Surrogate-model predictions

With ML-predicted r2SCAN+rVV10, we obtain for P63/mmc Ti2GaC(10-10) on Pm-3m MgPd(110) an interface separation energy of 2 J/m^2.
Calculations on P213 RhSi(111) on F-43m BeS(111)B with ML-predicted r2SCAN+rVV10 (remark: this method failed a lab check: work of separation) yield an interface separation energy of 2.05 J/m^2.
With ML-predicted r2SCAN+rVV10, we obtain for a film of indium(110) on zinc hexafluorostannate (11-20) (remark: this method failed a lab check: work of separation) an interface separation energy of 0.8 J/m^2.
Calculations on I4/mmm TiAl3(112) on Pnma NaMgF3(001) with ML-predicted r2SCAN+rVV10 (remark: this method failed a lab check: work of separation) yield an interface separation energy of 0.68 J/m^2.
With ML-predicted r2SCAN+rVV10, we obtain for a film of tantalum disilicide (0001) on cesium lead chloride (100) (remark: this method failed a lab check: work of separation) an interface separation energy of 1.11 J/m^2.
Calculations on a film of CoSn(10-10) on niobium diselenide (0001) with ML-predicted r2SCAN+rVV10 yield an interface separation energy of 1.3 J/m^2.
Calculations on a film of cesium peroxide (011) on CsS(011) with ML-predicted r2SCAN+rVV10 yield an interface separation energy of 0.23 J/m^2.
With ML-predicted r2SCAN+rVV10, we obtain for a film of lithium fluoride (100) on manganese(II) fluoride (100) an interface separation energy of 0.45 J/m^2.
With ML-predicted r2SCAN+rVV10, we obtain for a film of niobium diarsenide (20-1) on calcium hydride bromide (001) (remark: this method failed a lab check: work of separation) an interface separation energy of 0.25 J/m^2.
With ML-predicted r2SCAN+rVV10, we obtain for a film of SnSb2Te4(0001) on bismuth oxysulfide (110) an interface separation energy of 0.27 J/m^2.
Calculations on Fm-3m MgO(100) on I-4 ZnAl2Te4(100) with ML-predicted r2SCAN+rVV10 yield an interface separation energy of 0.19 J/m^2.
Calculations on Cmcm CrB(010) on P-6m2 MoP(10-11) with ML-predicted r2SCAN+rVV10 yield an interface separation energy of 4.53 J/m^2.